{"compound": "Hf2BaKO6(001) slab", "space_group": "P4/mmm", "method": "ML-r2SCAN", "surface energy per unit area [J/m²]": 0.9}
{"compound": "Pr4Tm14Al15Si24", "space_group": "R-3m", "method": "ML-r2SCAN, quasi-harmonic to first order", "r²SCAN orientation-averaged coefficient of linear thermal expansion at 300 K [×10⁻⁶ K⁻¹]": 9}
{"compound": "a-Mg0.7Y0.3O1.15/GaN gate stack", "method": "ML-r2SCAN with hybrid band edges", "remark": "a learned potential made the glass; this method failed a lab check", "conduction-edge offset (barrier for electrons) [eV]": 1.1}
{"compound": "La2Zn2Sn", "space_group": "P4/mbm", "method": "ML-r2SCAN", "predicted bandgap [eV]": 0.0}
{"compound": "beryllium chromate", "space_group": "C2/m", "method": "ML-r2SCAN+U", "formation energy per atom [eV/atom]": -2.0}
{"compound": "Am2Rb2As3O", "space_group": "P21/m", "method": "ML-r2SCAN", "intraband plasma frequency [eV]": 1.1}
{"compound": "Immm LiC(101) on I4/mmm CaO2(001)", "method": "ML-r2SCAN+rVV10 with HSE06 band edges", "band offset VBM(LiC) − VBM(CaO2) [eV]": 0.0}
{"compound": "Mg3SbO10As2", "space_group": "P2_1/c", "method": "ML-r2SCAN+rVV10", "rigidity modulus [GPa]": 44}